Surrogate-model predictions

Calculations on orthorhombic Pd$_{7}$Se$_{4}$(010) covered by hexagonal Zn(0001) with ML-estimated r2SCAN+rVV10 yield an ideal work of separation of 2.2 J/m2.
Calculations on trigonal Tm$_{2}$O$_{2}$S(0001) covered by cubic V$_{3}$Si(100) with ML-estimated r2SCAN+rVV10 (remark: this method failed a lab check: work of separation) yield an ideal work of separation of 2.3 J/m2.
With ML-estimated r2SCAN+rVV10, we obtain for NaCl-type HgPo(110) covered by hexagonal Zr$_{5}$Si$_{3}$(10$\bar{1}$0) an ideal work of separation of 2.6 J/m2.
With ML-estimated r2SCAN+rVV10, we obtain for Fd-3m HfMo2(111) on Fd-3m Si(100) (remark: this method failed a lab check: work of separation) an ideal work of separation of 4.4 J/m2.
With ML-estimated r2SCAN+rVV10, we obtain for hexagonal ScAl$_{3}$C$_{3}$(0001) covered by trigonal La$_{2}$O$_{3}$(0001) an ideal work of separation of 1.8 J/m2.
With ML-estimated r2SCAN+rVV10, we obtain for rhombohedral Tl$_{2}$O(0001) covered by trigonal InSiTe$_{3}$(0001) an ideal work of separation of 0.3 J/m2.
Calculations on hexagonal CaAgAs(10$\bar{1}$0) covered by trigonal TiSe$_{2}$(0001) with ML-estimated r2SCAN+rVV10 (remark: this method failed a lab check: work of separation) yield an ideal work of separation of 0.9 J/m2.
With ML-estimated r2SCAN+rVV10, we obtain for rhombohedral B$_{13}$C$_{2}$(0001) covered by body-centered tetragonal Pa(101) an ideal work of separation of 4.8 J/m2.
Calculations on orthorhombic CrB(010) covered by cubic TmMg(100) with ML-estimated r2SCAN+rVV10 yield an ideal work of separation of 3.8 J/m2.
With ML-estimated r2SCAN+rVV10, we obtain for cubic CsCl(110) covered by tetragonal Nb$_{5}$Te$_{4}$(100) (remark: this method failed a lab check: work of separation) an ideal work of separation of 0.2 J/m2.
Calculations on P63/mmc Cd(0001) on Fm-3m NaCl(100) with ML-estimated r2SCAN+rVV10 (remark: this method failed a lab check: work of separation) yield an ideal work of separation of 0.3 J/m2.
Calculations on face-centered cubic Rh(111) covered by cubic TbHg(110) with ML-estimated r2SCAN+rVV10 yield an ideal work of separation of 3.7 J/m2.
With ML-estimated r2SCAN+rVV10, we obtain for rhombohedral RhF$_{3}$(10$\bar{1}$4) covered by monoclinic Cu$_{6}$Sn$_{5}$(100) (remark: this method failed a lab check: work of separation) an ideal work of separation of 2.5 J/m2.
With ML-estimated r2SCAN+rVV10, we obtain for Cmmm BiTi8O7(010) on Pm-3m TaIr3(100) an ideal work of separation of 3.6 J/m2.
Calculations on cubic SnTe(110) covered by tetragonal TiAl$_{3}$(112) with ML-estimated r2SCAN+rVV10 (remark: this method failed a lab check: work of separation) yield an ideal work of separation of 1.1 J/m2.
With ML-estimated r2SCAN+rVV10, we obtain for ferroelectric orthorhombic HfO$_{2}$(100) covered by bcc Cr(110) (remark: this method failed a lab check: work of separation) an ideal work of separation of 2.1 J/m2.
With ML-estimated r2SCAN+rVV10, we obtain for tetragonal Ba$_{2}$HfS$_{4}$(001) covered by face-centered cubic Pd(111) (remark: this method failed a lab check: work of separation) an ideal work of separation of 1.5 J/m2.
With ML-estimated r2SCAN+rVV10, we obtain for cubic RbF(100) covered by monoclinic Pd$_{7}$Se$_{2}$(10$\bar{1}$) (remark: this method failed a lab check: work of separation) an ideal work of separation of 0.4 J/m2.
With ML-estimated r2SCAN+rVV10, we obtain for Pm-3m NbRh3(100) on Fm-3m YH2(111) an ideal work of separation of 2.9 J/m2.
Calculations on cubic ZnS(100) covered by bct In(001) with ML-estimated r2SCAN+rVV10 (remark: this method failed a lab check: work of separation) yield an ideal work of separation of 1 J/m2.
With ML-estimated r2SCAN+rVV10, we obtain for Sr(111) on a Ni$_{2}$B(112) substrate (remark: this method has passed no lab check, and failed one on pairs that react) an ideal work of separation of 2.6 J/m2.
With ML-estimated r2SCAN+rVV10, we obtain for rhombohedral KYS$_{2}$(0001) covered by orthorhombic Mo$_{2}$C(101) (remark: this method failed a lab check: work of separation) an ideal work of separation of 0.5 J/m2.
Calculations on rhombohedral Al$_{2}$O$_{3}$(11$\bar{2}$3) covered by K2NiF4-type Ba$_{2}$ZrS$_{4}$(101) with ML-estimated r2SCAN+rVV10 yield an ideal work of separation of 1.4 J/m2.
Calculations on C49 HfGe$_{2}$(021) covered by CsCl-type VTc(110) with ML-estimated r2SCAN+rVV10 yield an ideal work of separation of 3.5 J/m2.
With ML-estimated r2SCAN+rVV10, we obtain for monoclinic Al$_{2}$O$_{3}$(100) covered by cubic SiGe(110) an ideal work of separation of 0.3 J/m2.
Calculations on hexagonal PbI$_{2}$(0001) covered by cubic SrTiO$_{3}$(100) with ML-estimated r2SCAN+rVV10 yield an ideal work of separation of 0.3 J/m2.
Calculations on monoclinic Co$_{2}$Al$_{9}$(101) covered by CuAu-I-type MnPt(110) with ML-estimated r2SCAN+rVV10 yield an ideal work of separation of 3.5 J/m2.
Calculations on chalcopyrite CuBS$_{2}$(110) covered by rhombohedral MoB$_{2}$(01$\bar{1}$2) with ML-estimated r2SCAN+rVV10 (remark: this method failed a lab check: work of separation) yield an ideal work of separation of 1.7 J/m2.
With ML-estimated r2SCAN+rVV10, we obtain for cubic C(110) covered by tetragonal Hf$_{2}$Ge(211) (remark: this method failed a lab check: work of separation) an ideal work of separation of 4.5 J/m2.
With ML-estimated r2SCAN+rVV10, we obtain for tetragonal BaS$_{3}$(001) covered by orthorhombic Ba$_{2}$ZnSb$_{2}$(010) an ideal work of separation of 0.5 J/m2.
With ML-estimated r2SCAN+rVV10, we obtain for P63/mcm Sc5Ge3(10-10) on Pm-3m BaSnO3(110) (remark: this method failed a lab check: work of separation) an ideal work of separation of 4.5 J/m2.
With ML-estimated r2SCAN+rVV10, we obtain for P63mc CdS(0001)A on R3m InSe(0001) an ideal work of separation of 0.3 J/m2.